Surrogate-model predictions for real and hypothetical materials

[ML-r2SCAN+rVV10] R-3c TeO3(11-20) on P63/mmc Er(0001): shortest nearest-neighbor distance across the interface = 2.02 angstrom
[ML-r2SCAN+rVV10] P63/m PrBr3(10-10) on F-43m InSb(110): shortest nearest-neighbor distance across the interface = 3.12 angstrom
[ML-r2SCAN+rVV10] InAs (110) (F-43m)/ZrCl2 (0001) (R3m): shortest nearest-neighbor distance across the interface = 3.48 angstrom
[ML-r2SCAN+rVV10] MgB2 (10-10) (P6/mmm)/NbRuSb (110) (F-43m): shortest nearest-neighbor distance across the interface = 2.13 angstrom
[ML-r2SCAN+rVV10] Co3O4 (110) (Fd-3m)/Bi2MoO6 (100) (Pca21): shortest nearest-neighbor distance across the interface = 1.85 angstrom
[ML-r2SCAN+rVV10] P6222 NbGe2(10-10) on I-4 ZnAl2Se4(100): shortest nearest-neighbor distance across the interface = 2.49 angstrom
[ML-r2SCAN+rVV10] Li (100) (Im-3m)/ErSb (100) (Fm-3m): shortest nearest-neighbor distance across the interface = 2.71 angstrom
[ML-r2SCAN+rVV10] P63/mmc Hf(0001) on Pm-3m LaZn(110): shortest nearest-neighbor distance across the interface = 2.72 angstrom
[ML-r2SCAN+rVV10] K2Pt (111) (Fm-3m)/ZrO2 (101) (P42/nmc): shortest nearest-neighbor distance across the interface = 2.68 angstrom
[ML-r2SCAN+rVV10] Mg (0001) (P63/mmc)/MgAl2O4 (111) (Fd-3m): shortest nearest-neighbor distance across the interface = 2.02 angstrom
[ML-r2SCAN+rVV10] Fdd2 Ba3P4(010) on F-43m BeTe(110): shortest nearest-neighbor distance across the interface = 2.17 angstrom
[ML-r2SCAN+rVV10] Ag (100) (Fm-3m)/CaZn2P2 (10-11) (P-3m1): shortest nearest-neighbor distance across the interface = 2.54 angstrom